Machine-learning estimates, not calculations

{"compound": "diamond (C)", "system": "C-Ni pair (C(i)–Ni(i))", "method": "ML-HSE", "remark": "shallow levels aren't counted", "transition level ε(1+/0) measured from the VBM [eV]": 1.77}
{"compound": "zinc-blende InP", "space_group": "F-43m, cubic", "system": "As-F pair (As(In)–F(P))", "method": "ML-HSE", "remark": "shallow levels aren't counted", "transition level ε(2+/1+) measured from the VBM [eV]": 0.94}
{"compound": "cassiterite (SnO2)", "system": "Cd-Cu pair (Cd(Sn)–Cu(i))", "method": "ML-HSE", "remark": "shallow levels aren't counted", "transition level ε(0/1-) measured from the VBM [eV]": 2.53}
{"compound": "HfO2", "space_group": "Pca21", "system": "C on O's site next to W on Hf's site", "method": "estimated HSE", "remark": "shallow levels aren't counted", "transition level ε(0/1-) measured from the VBM [eV]": 3.86}
{"compound": "w-AlN", "system": "N-Fe pair (N(Al)–Fe(i))", "method": "surrogate HSE", "remark": "shallow levels aren't counted", "transition level ε(1-/2-) measured from the VBM [eV]": 3.72}
{"compound": "alpha-quartz GeO2", "system": "Ag-Na pair (Ag(Ge)–Na(i))", "method": "ML-HSE", "remark": "shallow levels aren't counted", "transition level ε(1-/2-) measured from the VBM [eV]": 2.75}
{"compound": "zinc-blende Si0.5Ge0.5", "space_group": "F-43m, cubic", "system": "Be-Mn pair (Be(Ge)–Mn(Ge)), an ordered alloy", "method": "ML-estimated HSE", "remark": "shallow levels aren't counted", "transition level ε(1-/2-) measured from the VBM [eV]": 0.79}
{"compound": "HfZrO4", "space_group": "Pc", "system": "Li on Zr's site next to Si on Hf's site, an ordered alloy", "method": "surrogate HSE", "remark": "shallow levels aren't counted", "transition level ε(1-/3-) measured from the VBM [eV]": 1.79}
{"compound": "diamond cubic Si", "space_group": "Fd-3m", "system": "Be on Si's site next to Mg on Si's site", "method": "estimated HSE", "remark": "shallow levels aren't counted", "transition level ε(0/1-) measured from the VBM [eV]": 0.28}
{"compound": "monoclinic ZrO2", "system": "oxygen divacancy (V(O)–V(O))", "method": "estimated HSE", "remark": "shallow levels aren't counted", "transition level ε(0/1-) measured from the VBM [eV]": 4.79}
{"compound": "anatase (TiO2)", "system": "Ba-Fe pair (Ba(Ti)–Fe(Ti))", "method": "estimated HSE", "remark": "shallow levels aren't counted", "transition level ε(1-/2-) measured from the VBM [eV]": 1.77}
{"compound": "hexagonal La2O3", "system": "Al-In pair (Al(La)–In(La))", "method": "ML-estimated HSE", "remark": "shallow levels aren't counted", "transition level ε(1+/0) measured from the VBM [eV]": 0.66}
{"compound": "low quartz (SiO2)", "system": "Sr-K pair (Sr(Si)–K(i))", "method": "surrogate HSE", "remark": "shallow levels aren't counted", "transition level ε(1+/0) measured from the VBM [eV]": 1.87}
{"compound": "sinoite (Si2N2O)", "system": "Cl-Si pair (Cl(N)–Si(i))", "method": "ML-predicted HSE", "remark": "shallow levels aren't counted", "transition level ε(0/1-) measured from the VBM [eV]": 5.4}
{"compound": "rhombohedral LaAlO3", "space_group": "R-3c", "system": "B on Al's site next to a vacancy of La", "method": "estimated HSE", "remark": "shallow levels aren't counted", "transition level ε(0/1-) measured from the VBM [eV]": 0.74}
{"compound": "monoclinic Ga2O3", "system": "B-Cl pair (B(Ga)–Cl(O))", "method": "ML-estimated HSE", "remark": "shallow levels aren't counted", "transition level ε(2+/1+) measured from the VBM [eV]": 0.13}
{"compound": "InGaZnO4", "space_group": "P2/m, monoclinic", "system": "Nb-O pair (Nb(Zn)–O(i)), an ordered alloy", "method": "ML-predicted HSE", "remark": "shallow levels aren't counted", "transition level ε(1+/0) measured from the VBM [eV]": 2.8}
{"compound": "wurtzite ZnO", "system": "Ga-H pair (Ga(O)–H(i))", "method": "ML-HSE", "remark": "shallow levels aren't counted", "transition level ε(4+/2+) measured from the VBM [eV]": 0.44}
{"compound": "2H-WS2", "space_group": "P63/mmc", "system": "F on S's site next to interstitial S", "method": "ML-estimated HSE", "remark": "shallow levels aren't counted", "transition level ε(0/1-) measured from the VBM [eV]": 0.92}
{"compound": "ZnTe", "space_group": "F-43m, cubic", "system": "Zr-Zr pair (Zr(Zn)–Zr(Zn))", "method": "ML-estimated HSE", "remark": "shallow levels aren't counted", "transition level ε(4+/2+) measured from the VBM [eV]": 0.55}
{"compound": "2H-MoS2", "space_group": "P63/mmc, hexagonal", "system": "Sc-Ti pair (Sc(Mo)–Ti(Mo))", "method": "ML-estimated HSE", "remark": "shallow levels aren't counted", "transition level ε(1-/2-) measured from the VBM [eV]": 0.5}
{"compound": "3C-GaP", "system": "Nb-N pair (Nb(Ga)–N(i))", "method": "ML-estimated HSE", "remark": "shallow levels aren't counted", "transition level ε(1+/0) measured from the VBM [eV]": 1.12}
{"compound": "periclase (MgO)", "system": "Ni-Zr pair (Ni(Mg)–Zr(Mg))", "method": "estimated HSE", "remark": "shallow levels aren't counted", "transition level ε(1-/2-) measured from the VBM [eV]": 6.27}
{"compound": "cubic Y2O3", "space_group": "Ia-3, cubic", "system": "Ca-Cu pair (Ca(Y)–Cu(i))", "method": "ML-predicted HSE", "remark": "shallow levels aren't counted", "transition level ε(0/2-) measured from the VBM [eV]": 5.11}